In₀.₃₁₂₅Al₀.₀₆₂₅Ga₀.₆₂₅P/ZnₓMg₁₋ₓSe (x = 0.5625) heterojunction on In₀.₇₅Ga₀.₂₅As₀.₉₃₇₅Sb₀.₀₆₂₅(001) | ML-HSE06 + SOC (remark: this method failed a lab check) | hole barrier from the first layer into the second: 0.92 eV
Co₃Ca in P6₃/mmc, (20-23) surface | ML-r²SCAN | surface energy: 1.28 J/m²